C10H8TiN6O4S2 (space group P-1, No. 2) / ML-r²SCAN+rVV10 and HSE06 / highest polar longitudinal optical phonon frequency: 3288 cm⁻¹
Ni3Na4K8H18 (space group P-1, No. 2) / ML-DFT-r2SCAN / highest polar longitudinal optical phonon frequency: 1640 cm⁻¹
CoAlUSr2H16 (space group R-3m, No. 166) / ML-DFT-r2SCAN / highest polar longitudinal optical phonon frequency: 1960 cm⁻¹
Ba2Sb2O7 (space group Imma) / ML-DFT-r2SCAN / highest polar longitudinal optical phonon frequency: 742 cm⁻¹
yttrium(III) telluride (space group R-3, No. 148) / ML-r²SCAN and r²SCAN+rVV10 / highest polar longitudinal optical phonon frequency: 207 cm⁻¹
Na3I8 (space group P21/c, No. 14) / ML-r²SCAN+rVV10 and HSE06 / highest polar longitudinal optical phonon frequency: 185 cm⁻¹
Bi2Sr2O2Te3 (space group C2/m, No. 12) / ML-r²SCAN+rVV10 and r²SCAN / highest polar longitudinal optical phonon frequency: 541 cm⁻¹
CsH2NbO4 (space group P21, No. 4) / ML-DFT-r2SCAN / highest polar longitudinal optical phonon frequency: 3056 cm⁻¹
La2GeBr2 (space group R-3m, No. 166) / ML-r²SCAN+rVV10 and r²SCAN / highest polar longitudinal optical phonon frequency: 213 cm⁻¹
Ca3AsN (space group Pnma) / ML-r²SCAN+rVV10 and r²SCAN / highest polar longitudinal optical phonon frequency: 494 cm⁻¹
ZnY6Ge2S14 (space group P3, No. 143) / ML-DFT-r2SCAN / highest polar longitudinal optical phonon frequency: 437 cm⁻¹
scandium bromide (space group C2/m, No. 12) / ML-r²SCAN and r²SCAN+rVV10 / highest polar longitudinal optical phonon frequency: 313 cm⁻¹